Surrogate-model predictions:

formula	method	remark	result
amorphous Sb81Mg19 oxide	ML-DFT-HSE06	a learned potential made the glass	predicted E_g including tail states 3.53 eV
Ga₀.₁Ge₀.₀₈Te₀.₆₉Se₀.₁₃ glass	ML-DFT-HSE06	a learned potential made the glass	predicted E_gap (excl. tail states) 1.31 eV
Ge₀.₂₃As₀.₀₇Se₀.₁₇S₀.₅₃ glass	ML-DFT-HSE06	a learned potential made the glass	predicted E_gap (excl. tail states) 2.89 eV
Ge₀.₅Si₀.₁₄S₀.₃₆ glass	ML-DFT-HSE06	a learned potential made the glass	predicted E_gap (excl. tail states) 1.80 eV
Si₀.₇₈Sr₀.₂₂O₁.₇₈ glass	ML-DFT-r2SCAN	a learned potential made the glass	predicted E_g including tail states 4.33 eV
amorphous Al39Sr29Si24Ti8 oxynitride with 25% N	ML-DFT-HSE06	a learned potential made the glass	predicted E_g including tail states 3.80 eV
As₀.₃Se₀.₆₁S₀.₀₉ glass	ML-DFT-HSE06	a learned potential made the glass	predicted E_gap (excl. tail states) 2.26 eV
a-Si14As29Sb8Te39Se10 (at.%)	ML-DFT-HSE06	a learned potential made the glass	predicted E_gap (excl. tail states) 1.64 eV
amorphous Ge59Sb5Te27Se9	ML-r2SCAN+D3	a learned potential made the glass	predicted E_gap (excl. tail states) 1.07 eV
Mg₀.₉₅Sr₀.₀₅O glass	ML-DFT-r2SCAN	a learned potential made the glass	predicted E_g including tail states 3.25 eV
As₀.₁Sb₀.₁₃Se₀.₇₇ glass	ML-DFT-HSE06	a learned potential made the glass	predicted E_gap (excl. tail states) 1.75 eV
Si₀.₀₅Sb₀.₁₇Se₀.₇₄S₀.₀₄ glass	ML-r2SCAN+D3	a learned potential made the glass	predicted E_gap (excl. tail states) 1.24 eV
amorphous Sb72Ti28 oxynitride with 36% N	ML-DFT-HSE06	a learned potential made the glass	predicted E_g including tail states 2.55 eV
amorphous As45S55	ML-DFT-HSE06	a learned potential made the glass	predicted E_gap (excl. tail states) 2.58 eV
SiYAlTiOxNy glass (Si:Y:Al:Ti = 71:13:9:7, O:N = 89:11)	ML-DFT-HSE06	a learned potential made the glass	predicted E_g including tail states 4.02 eV
Sr₀.₇₆Al₀.₁₉Ti₀.₀₅O₁.₁₄₅ glass	ML-DFT-r2SCAN	a learned potential made the glass	predicted E_g including tail states 3.21 eV
amorphous Si87Sr7Mg6 oxide	ML-DFT-HSE06	a learned potential made the glass	predicted E_g including tail states 5.65 eV
amorphous La63Se23Sr14 oxide	ML-DFT-HSE06	a learned potential made the glass	predicted E_g including tail states 4.51 eV
SiAlYOxNy glass (Si:Al:Y = 68:25:7, O:N = 63:37)	ML-DFT-HSE06	a learned potential made the glass	predicted E_g including tail states 4.52 eV
amorphous Sb53Mg27Al20 oxynitride with 17% N	ML-DFT-r2SCAN	a learned potential made the glass	predicted E_g including tail states 2.41 eV
amorphous Si16Ge5S41Se38	ML-DFT-HSE06	a learned potential made the glass	predicted E_gap (excl. tail states) 2.89 eV
amorphous Si32Ge7S61	ML-DFT-HSE06	a learned potential made the glass	predicted E_gap (excl. tail states) 3.30 eV
LaSiSrOxNy glass (La:Si:Sr = 36:32:32, O:N = 79:21)	ML-DFT-r2SCAN	a learned potential made the glass	predicted E_g including tail states 2.86 eV
amorphous Al72Ta28 oxynitride with 12% N	ML-DFT-HSE06	a learned potential made the glass	predicted E_g including tail states 4.23 eV